Estimates for ideal, clean interfaces

Task: estimate the estimated r²SCAN+rVV10 result for Pm-3m ScRh3(100) on I4/mmm VNi3(001).
Answer: W_sep 5.6 J/m²

Q: What does estimated r²SCAN+rVV10 give for TmAu(110) deposited on MgWO4(110) (remark: this method failed a lab check: work of separation)?
A: The W_sep is 1.9 J/m².

Task: estimate the estimated r²SCAN+rVV10 result for P63/mmc Ru(0001) on P63/mmc Sr(10-10).
Answer: W_sep 2.5 J/m²

Task: estimate the estimated r²SCAN+rVV10 result for CrB(010) deposited on LaCuOSe(102) (remark: this method failed a lab check: work of separation).
Answer: W_sep 2 J/m²

Q: What does estimated r²SCAN+rVV10 give for P-3m1 La2O3(0001) on F-43m BeTe(111)B?
A: The W_sep is 1.2 J/m².

Q: What does estimated r²SCAN+rVV10 give for NaScO2(10-14) deposited on LuNbO4(110)?
A: The W_sep is 1.1 J/m².

Q: What does estimated r²SCAN+rVV10 give for I-42d AgAlTe2(110) on Immm Rb2PtS2(001)?
A: The W_sep is 0.3 J/m².

Task: estimate the estimated r²SCAN+rVV10 result for MoP(10-11) deposited on RhSi(100).
Answer: W_sep 3.1 J/m²

Q: What does estimated r²SCAN+rVV10 give for V2AlC(0001) deposited on CsCl(110) (remark: this method failed a lab check: work of separation)?
A: The W_sep is 0.6 J/m².

Q: What does estimated r²SCAN+rVV10 give for Pb(110) deposited on Cu2CdSiTe4(110) (remark: this method failed a lab check: work of separation)?
A: The W_sep is 0.7 J/m².

Task: estimate the estimated r²SCAN+rVV10 result for P4/mmm TiAlN2(001) [rock salt (100)] on I4/mcm Hf2Ge(211).
Answer: W_sep 2.6 J/m²

Q: What does estimated r²SCAN+rVV10 give for HoHg(110) deposited on Y3TaO7(100) (remark: this method failed a lab check: work of separation)?
A: The W_sep is 1.9 J/m².

Q: What does estimated r²SCAN+rVV10 give for Ni(111)/NbSi2(11−21) (remark: this method has passed no lab check, and failed one on pairs that react)?
A: The W_sep is 4.4 J/m².

Q: What does estimated r²SCAN+rVV10 give for GaAs(100) deposited on Cu2WS4(001)?
A: The W_sep is 0.5 J/m².

Q: What does estimated r²SCAN+rVV10 give for Li2CN2(101) deposited on BaNiF6(11-20)?
A: The W_sep is 0.8 J/m².

Q: What does estimated r²SCAN+rVV10 give for hexagonal Co(10-11) deposited on Ba2ZrS4(001) (remark: this method failed a lab check: work of separation)?
A: The W_sep is 1.4 J/m².

Task: estimate the estimated r²SCAN+rVV10 result for TiSe2(0001) deposited on BeO(0001)A (remark: this method failed a lab check: work of separation).
Answer: W_sep 0.3 J/m²

Q: What does estimated r²SCAN+rVV10 give for Ho(10-10) deposited on AuZn(100)?
A: The W_sep is 3.3 J/m².

Q: What does estimated r²SCAN+rVV10 give for Pm-3m Sr3SnO(100) on Fm-3m CdF2(110) (remark: this method failed a lab check: work of separation)?
A: The W_sep is 2.2 J/m².

Q: What does estimated r²SCAN+rVV10 give for AgScSe2(0001) deposited on Pd3P2S8(0001)?
A: The W_sep is 0.4 J/m².

Q: What does estimated r²SCAN+rVV10 give for Re(0001) deposited on CuAl2(101)?
A: The W_sep is 4 J/m².

Q: What does estimated r²SCAN+rVV10 give for Fm-3m TiN(100) on Pm-3m NdCd(110)?
A: The W_sep is 1.5 J/m².

Q: What does estimated r²SCAN+rVV10 give for P63/mmc Ti(10-11) on Pm-3m TiIr3(111)?
A: The W_sep is 5.6 J/m².

Q: What does estimated r²SCAN+rVV10 give for InP(100) deposited on Nb2Se9(010)?
A: The W_sep is 1.2 J/m².